crystal & space group & case & theory & result \\
\hline
Mn5In2Te2As7 & Pbam & - & ML-HSE06 & predicted band gap with spin-orbit coupling 0.10 eV \\
Pm-3m MgAu(100) on F-43m InP(110) & - & - & ML-r2SCAN+rVV10 & shortest distance across 2.47 Å \\
Hg$_{15}$Se$_6$S$_4$Br$_{10}$ & #42 & calculated at 300 K & ML-r2SCAN+rVV10 & median lifetime (heat carriers) 6.6 ps \\
CaZnGe$_2$O$_6$ & #9 & - & ML-r2SCAN & electron polaron binding 112 meV \\